formula; symmetry; theory; dielectric loss factor ε″ at 633 nm wavelength
Hf6Zr3N; Cmc21; ML-r²SCAN+rVV10; 24.2
Ge2LaNi2; No. 139; ML-r²SCAN; 10.8
Al2BaCa2Tl2; No. 166; ML-r²SCAN; 24.4
Y3FeSn; Pm-3m; ML-r²SCAN; 17.7
Ni2RbS2; No. 139; ML-r²SCAN; 5.0
V2ZnZr; No. 123; ML-r²SCAN; 25.7
GePd3Sb4Sr2; No. 115; ML-r²SCAN; 12.8
Ag3Mg4Pd2; No. 189; ML-r²SCAN; 4.8
Sc7Si2S2; Imm2; ML-r²SCAN; 13.5
Tm8PTe4Se3; R-3m; ML-r²SCAN+rVV10; 8.2
As2InLa2; No. 127; ML-r²SCAN; 16.2
IrPY4; No. 15; ML-r²SCAN; 11.8
MgRh2Sc2; No. 71; ML-r²SCAN; 16.4
Al3Sn; No. 221; ML-r²SCAN; 31.2
CoLa2Pd2RhZr2; No. 216; ML-r²SCAN; 17.9
AgPd7S8; No. 189; ML-r²SCAN; 16.4
CoCu2Pt2Si3; No. 119; ML-r²SCAN; 20.7
Ga3Pd3Ru8V2; No. 63; ML-r²SCAN; 40.7
Er2NiSb4Y2Zr2; No. 194; ML-r²SCAN; 12.8
Ga2N4Sr5; No. 64; ML-r²SCAN; 3.6
FeIr2O6; P-31m; ML-r²SCAN+U; 3.9
Ge4OSc5; No. 71; ML-r²SCAN; 15.5
CuIr2Mg6; No. 164; ML-r²SCAN; 13.9
InLa6Sb2Te3; No. 12; ML-r²SCAN+rVV10; 6.4